Surrogate-model predictions

ordered Hf0.5Zr0.5O2 [Pc], complex formed by a Cu-on-Hf substitution and a Mg-on-Zr substitution, modeled as an ordered alloy; estimated HSE06; binding energy of the complex for Cu_Hf^3- + Mg_Zr^2- → (Cu_Hf-Mg_Zr)^5- (> 0 is attractive): -0.61 eV
α-Al2O3, complex formed by a Ba-on-Al substitution and a C-on-Al substitution; surrogate HSE06; binding energy of the complex for Ba_Al^- + C_Al^3- → (Ba_Al-C_Al)^4- (> 0 is attractive): -0.08 eV
monoclinic Ga2O3, complex formed by a C-on-O substitution and a Ge-on-Ga substitution; estimated HSE06; binding energy of the complex for C_O^0 + Ge_Ga^+ → (C_O-Ge_Ga)^+ (> 0 is attractive): 0.35 eV
ZnGaInO4 [P2/m], complex formed by a Cd-on-In substitution and an I-on-O substitution, modeled as an ordered alloy; surrogate HSE06; binding energy of the complex for Cd_In^0 + I_O^2+ → (Cd_In-I_O)^2+ (> 0 is attractive): 1.24 eV
cubic Y2O3 [Ia-3], Ge on Y's site next to Zn on Y's site; estimated HSE06; binding energy of the complex for Ge_Y^+ + Zn_Y^+ → (Ge_Y-Zn_Y)^2+ (> 0 is attractive): 0.65 eV
Si, complex formed by substitutional Pd and substitutional Te; ML-predicted HSE06; binding energy of the complex for neutral pair from neutral constituents (> 0 is attractive): 1.65 eV
3C-SiC [F-43m], complex formed by a B-on-Si substitution and the O interstitial; ML-predicted HSE06; binding energy of the complex for Fermi level at the conduction band minimum (> 0 is attractive): 0.77 eV
monoclinic ZrO2 [P21/c], Lu on Zr's site next to Y on Zr's site; ML-HSE06; binding energy of the complex for neutral pair from neutral constituents (> 0 is attractive): 1.03 eV
monoclinic HfO2, complex formed by a C-on-O substitution and the Be interstitial; estimated HSE06; binding energy of the complex for Fermi level in the middle of the gap (> 0 is attractive): 2.09 eV
GaAs, complex formed by a Cl-on-As substitution and a Cl-on-As substitution; surrogate HSE06; binding energy of the complex for Cl_As^2+ + Cl_As^2+ → (Cl_As-Cl_As)^4+ (> 0 is attractive): -0.9 eV
2H-MoS2 [P6_3/mmc], complex formed by a K-on-Mo substitution and a Sb-on-Mo substitution; ML-estimated HSE06; binding energy of the complex for Fermi level at the conduction band minimum (> 0 is attractive): -0.94 eV
AlN, complex formed by a Ca-on-Al substitution and a Si-on-N substitution; ML-predicted HSE06; binding energy of the complex for Ca_Al^+ + Si_N^3+ → (Ca_Al-Si_N)^4+ (> 0 is attractive): 4.03 eV
CuAu-I ordered InGaAs2 [P-4m2], Cd on In's site next to Si on In's site, an ordered alloy; ML-estimated HSE06; binding energy of the complex for Cd_In^- + Si_In^+ → (Cd_In-Si_In)^0 (> 0 is attractive): 0.3 eV
Ge, complex formed by substitutional Sn and the Co interstitial; ML-HSE06; binding energy of the complex for Sn_Ge^0 + Co_i^+ → (Sn_Ge-Co_i)^+ (> 0 is attractive): -0.02 eV
cubic diamond (C), complex formed by substitutional As and substitutional Sb; surrogate HSE06; binding energy of the complex for As_C^0 + Sb_C^+ + e⁻ → (As_C-Sb_C)^0 (> 0 is attractive): -0.34 eV
rhombohedral perovskite AlLaO3, complex formed by a Br-on-O substitution and a C-on-O substitution; ML-predicted HSE06; binding energy of the complex for Br_O^+ + C_O^4+ → (Br_O-C_O)^5+ (> 0 is attractive): 0.05 eV
zircon-type HfSiO4, complex formed by a Ba-on-Si substitution and a Ga-on-Si substitution; surrogate HSE06; binding energy of the complex for Ba_Si^+ + Ga_Si^- → (Ba_Si-Ga_Si)^0 (> 0 is attractive): 0.68 eV